Surrogate-model predictions

{"formula": "Nb4N5 (100) (I4/m)/HfSiS (001) (P4/nmm)", "xc": "estimated r²SCAN+rVV10", "ideal work of separation [J/m²]": 1.09}
{"formula": "GaN (11-20) (P63mc)/SrWO4 (001) (I41/a)", "xc": "estimated r²SCAN+rVV10", "ideal work of separation [J/m²]": 1.5}
{"formula": "Pmmn RuB2(110) on P4/mmm BaNb7O9(001)", "xc": "estimated r²SCAN+rVV10", "ideal work of separation [J/m²]": 1.36}
{"formula": "HoMg (100) (Pm-3m)/CeO2 (110) (Fm-3m)", "xc": "estimated r²SCAN+rVV10", "remark": "this method failed a lab check: work of separation", "ideal work of separation [J/m²]": 3.14}
{"formula": "Ac2O3 (0001) (P-3m1)/Ca2Pt3O8 (0001) (R-3m)", "xc": "estimated r²SCAN+rVV10", "ideal work of separation [J/m²]": 1.72}
{"formula": "Al (111) (Fm-3m)/TiSi (001) (Pnma)", "xc": "estimated r²SCAN+rVV10", "ideal work of separation [J/m²]": 2.36}
{"formula": "ZrC (100) (Fm-3m)/C (110) (Fd-3m)", "xc": "estimated r²SCAN+rVV10", "remark": "this method failed a lab check: work of separation", "ideal work of separation [J/m²]": 2.28}
{"formula": "TiB (001) (Pnma)/Ti2AlN (0001) (P63/mmc)", "xc": "estimated r²SCAN+rVV10", "ideal work of separation [J/m²]": 4.94}
{"formula": "PtCoO2 (01-12) (R-3m)/LaPb3 (110) (Pm-3m)", "xc": "estimated r²SCAN+rVV10", "ideal work of separation [J/m²]": 2.01}
{"formula": "Al (100) (Fm-3m)/In4Se3 (010) (Pnnm)", "xc": "estimated r²SCAN+rVV10", "remark": "this method failed a lab check: work of separation", "ideal work of separation [J/m²]": 0.5}
{"formula": "HfTe2 (0001) (P-3m1)/HfTe5 (010) (Cmcm)", "xc": "estimated r²SCAN+rVV10", "ideal work of separation [J/m²]": 0.24}
{"formula": "Fddd TiSi2(001) on I4/mmm TiH2(101)", "xc": "estimated r²SCAN+rVV10", "ideal work of separation [J/m²]": 2.5}
{"formula": "LuMg (100) (Pm-3m)/Cr3C (011) (Pnma)", "xc": "estimated r²SCAN+rVV10", "ideal work of separation [J/m²]": 3.92}
{"formula": "Zr5Te6 (10-11) (P-3m1)/Ag2F (10-10) (P-3m1)", "xc": "estimated r²SCAN+rVV10", "ideal work of separation [J/m²]": 1.13}
{"formula": "Cr3C2 (100) (Pnma)/ZnGeAs2 (110) (I-42d)", "xc": "estimated r²SCAN+rVV10", "remark": "this method failed a lab check: work of separation", "ideal work of separation [J/m²]": 2.56}
{"formula": "ScPt (111) (Pm-3m)/LuPd (100) (Pm-3m)", "xc": "estimated r²SCAN+rVV10", "ideal work of separation [J/m²]": 3.37}